Properties predicted by machine learning for materials that may not exist (not simulated directly):

Formula, Symmetry, Case, Method, Remark, Result
In0.125Ga0.875P0.75Sb0.25/MgS heterojunction (substrate: GaAs(001)), -, -, ML-HSE06 + SOC, this method failed a lab check, valence-band edge of In0.125Ga0.875P0.75Sb0.25 above that of MgS 2.5 eV
NiAl–InAs (110) interface, -, -, ML-DFT (r2SCAN), -, interfacial energy γ 1.3 J/m²
La1 Si4 Sr2, "Immm, No. 71", -, ML-DFT (r2SCAN), -, K_0 61 GPa
"As-Te-Si-Ge glass (41 at.% Te, 10 at.% Si and 6 at.% Ge, balance As)", -, -, an ML model of a learned potential, -, mass density ρ_m 4.8 g/cm³
Nb2AuNi9, P4/mmm, -, ML-DFT (r2SCAN), -, ΔH_f -0.2 eV per atom
amorphous Al79Zr18Ti3 oxide, -, -, ML-DFT (r2SCAN), a learned potential made the glass, ε_s 11
Pb7Ga4Te11Se2, P-1, temperature: 300, ML-r2SCAN+rVV10, -, "average lattice thermal conductivity κ_L at 300 K without isotope scattering (Boltzmann transport equation, r2SCAN) 0.4 W m-1 K-1"
C3 Rh4(11-1) surface, "C2/c, No. 15", -, an ML model of the study of adsorption in HSE06+D4 (starting from r2SCAN's structures), -, CO adsorption energy (HSE06+D4) -1.8 eV
Ac1 S6 Tm3, "P2_1/m, No. 11", -, ML-hybrid DFT (HSE06), 4f levels left out, estimated E_gap 2.0 eV
Al2 Hf1 O5(011) surface, "Cmcm, No. 63", -, ML-DFT (r2SCAN), -, specific surface energy 1.1 J/m²
"Pnma CuSbS2(001) on I4/mmm Bi2O2Se(112), fit 2", -, -, ML-r2SCAN+rVV10 with HSE06 band edges, -, valence-band edge of CuSbS2 above that of Bi2O2Se 0.2 eV
Ag1 Al1 S4 Sn1, "I-4, No. 82", -, ML-r2SCAN and r2SCAN+rVV10, -, static ε_r 8
Sr2LaTa4Bi3As8O6, Pbcm, -, ML-r2SCANh, -, static ε_r 37
"As-Se-Bi glass (34 at.% Se and 13 at.% Bi, balance As)", -, -, ML-r2SCAN with HSE06's shift, a learned potential made the glass; this method failed a lab check, estimated Tauc gap energy E_T 1.1 eV
YBi2AlSe6, Cm, at 300 K, ML-r2SCAN+rVV10, -, isotopically pure κ_ph 1.2 W m-1 K-1
C4 Ca3 Fr1 O12, "C2, No. 5", -, ML-DFT (r2SCAN), -, K_0 59 GPa
PdSn4–GaN (000-1) interface, -, -, ML-DFT (r2SCAN), -, interfacial energy γ 1.3 J/m²
Ba1 P4 Rh2(101) surface, "I4/mmm, No. 139", -, ML-DFT (r2SCAN), -, WF 3.0 eV
tin gallium lanthanum oxide glass (Sn0.69Ga0.2La0.11O1.845), -, -, ML-r2SCAN+rVV10, a learned potential made the glass, formation energy per atom (E_form) -2.0 eV per atom
B2 TiTc (110) grown on tetragonal Ba3SiO5 (112), -, -, ML-r2SCAN+rVV10, this method failed a lab check, work of separation W_sep 0.9 J/m²
La36.2Al8.5O31.5N23.8 glass, -, -, ML-r2SCAN with HSE06's shift, a learned potential made the glass; this method failed a lab check, estimated Tauc gap energy E_T 2.9 eV
PbZr0.25Sn0.75O3/LaScO3 heterojunction (substrate: SrZrO3(001)), -, -, an ML model of a dielectric-dependent hybrid + SOC, this method failed a lab check, valence-band edge of PbZr0.25Sn0.75O3 above that of LaScO3 0.6 eV
Ca2 O5 Sc2, "Ima2, No. 46", -, ML-DFT (r2SCAN), -, ion-clamped dielectric constant 3.8
Fm-3m Ca(111) on Cmcm HfSi2(010), -, -, ML-r2SCAN+rVV10, this method failed a lab check, work of separation W_sep 3.0 J/m²
Bi3 Mg2 Ni8 Sb3 Sr4, "R3, No. 146", -, ML-DFT (r2SCAN), -, estimated E_gap 0.0 eV
Ag1 Cl4 Cu1, "C2/c, No. 15", -, ML-hybrid DFT (HSE06), -, estimated E_gap 1.0 eV
Ba3 O8 Sr3 U1, "Fm-3m, No. 225", -, ML-r2SCAN+U, -, modulus of rigidity 44 GPa
Bi3 Ca1 In1 Sn3 Te9, "Amm2, No. 38", -, "an ML model of a calculation of effective masses (r2SCAN on HSE06+D3's structure, without spin-orbit coupling)", -, average hole effective mass 0.20 m₀
Ga2 Si1 Te1(110) surface, "I-42d, No. 122", -, ML-r2SCAN+rVV10, -, VBM depth below vacuum 5.0 eV
amorphous In29Sb27Zn25Al19 oxide, -, -, ML-r2SCAN+rVV10, a learned potential made the glass, material density 5.8 g/cm³
Ba2 Fe1 N2, "C2/m, No. 12", -, ML-DFT (r2SCAN), -, ion-clamped dielectric constant (r²SCAN) 9
Hf27.4Y8.7O56.3N7.7 glass, -, -, ML-r2SCAN+rVV10, a learned potential made the glass, formation energy per atom (E_form) -3.5 eV per atom